Approximate values from a learned model for known or invented materials (not simulated directly):

crystal; symmetry; system; functional; result
Pt-Ru-Ga compound PtRu5Ga4; P4/mmm; -; ML-r²SCAN; single-crystal elastic constant C44 118.0 GPa
TiNi15Si4; P4/mmm; -; ML-r²SCAN; cohesive energy with SOC 5.02 eV/atom
CrNaO6Si2; P212121; -; ML-r2SCAN+U; Debye temperature θD from the average phonon frequency 934 K
SrNiFeF6 (strontium nickel iron fluoride); P-31c; temp. 300 K; ML-r2SCAN+U; κL 3.21 W m⁻¹ K⁻¹